Estimates, from a fitted model

Table. ML-estimated band gap [eV].
Se0.01Te0.99 0.35
Ca1 H3 N1 O5 4.6
Mn1 Ni1 O6 Ru2 0.61
Au1 Cl5 O15 Zn1 3.0
BeAg2I4 3.8
AgGa0.14In0.86Se2 1.4
K1 Li1 S3 (C2/m) 2.4
N3 Na2 Y1 1.6
Ru0.6Zr0.4O2 (P42/mnm) 0.67
Zn2Si0.8Sn0.2O4 (Imma) 4.4
K1 Nd5 O9 Pb1 3.7
Cs1 Ga1 Se6 Zr2 1.6
Sn0.9V0.1S2 1.7
Cs3Na0.94Li0.06As4S8 2.3
Ag0.8Rb0.2BiO2 2.4
NaCr0.01Sc0.99P2S6 2.4